Throughout this document, values are a machine-learned model's estimates of what the named functional would produce, not calculations or measurements. Some random noise has been added.

For substitutional N on the Ge site at the interface that Ge(111) forms with Be (hcp) (remark: an idealized interface), the minimum segregation energy (interface minus semiconductor interior, at the most favourable site) at the ML-predicted r²SCAN level of theory is about -1.75 eV.
The ML-predicted HSE06 data give the binding energy (positive if they attract) (between neutral defects) for Sc substituting for Ge next to C substituting for Ge in zinc-blende Si0.5Ge0.5 (F-43m, ordered alloy structure) as 0.4 eV.
For O on N's site next to interstitial Ta in wurtzite GaN (P63mc), the complex binding energy for neutral pair from neutral constituents (positive if bound) expected from ML-predicted HSE06 is about 0.5 eV.
Applied to the Pd_Si–Ti_i center in Si, ML-predicted HSE06 gives the association energy (> 0 is attractive) for neutral pair from neutral constituents as about 1.8 eV.
If ML-predicted r²SCAN is used for an extra Au atom between lattice sites at the Si(110) face beneath a layer of TiB (remark: an idealized interface), the resulting segregation energy (best interface site versus semiconductor bulk, negative values favour pile-up) is -2.5 eV.
This section concerns the Zn_Al–Ge_Al center in alpha-aluminum oxide (#167), whose association energy (neutral pair from neutral constituents, energy cost of separating the pair) in ML-predicted HSE06 is 6.93 eV.
The dopant segregation energy (positive if the dopant prefers the semiconductor interior to every interface site) that ML-predicted r²SCAN assigns to one vanadium atom in an interstitial position in the interfacial region of Ga (α-gallium)/Si(111) (remark: an idealized interface) is -2.2 eV.
For reference, the ML-predicted r²SCAN+rVV10 interfacial work of separation for the Rh(111)/Ti-terminated 312 MAX-structured Ti3SiC2(0001) boundary decorated with 1.8 atoms of Zr per square nanometre (remark: this method has passed no lab check, and failed one on pairs that react) is 4.99 J/m^2.
Based on ML-predicted r²SCAN+rVV10, the relaxed separation energy per unit area for Nb(110) on CuAl2-structured Ta2B(101) with an amount of Mg equivalent to 0.83 ML where the two meet (remark: this method has passed no lab check, and failed one on pairs that react) is estimated at about 2.6 J/m^2.
The ML-predicted r²SCAN value of the segregation energy (dopant energy at the best interface site minus that inside the semiconductor) for a substitutional S atom at the interface between Sb (arsenic type) and SiGe(110) (remark: an idealized interface) is about -1.77 eV.
We report the ML-predicted HSE06 binding energy (positive if they attract) (between neutral defects) for a nearest-neighbor Ru_i–B_i pair in 4H-silicon carbide (P63mc) as 2.22 eV.
Density functional theory with ML-predicted HSE06 puts the binding energy of the complex for neutral defects (positive means attraction) for the complex formed by an arsenic atom occupying an oxygen lattice site and an interstitial niobium atom in m-HfO₂ at 4.3 eV.
System: Co(0001) bonded to X1 oxyorthosilicate-structured La2SiO5(100) with 9.5e14 atoms/cm² of O in between (remark: this method failed a lab check: a work of adhesion's change between two substrates); functional: ML-predicted r²SCAN+rVV10; relaxed interfacial work of separation: 0.7 J/m^2.
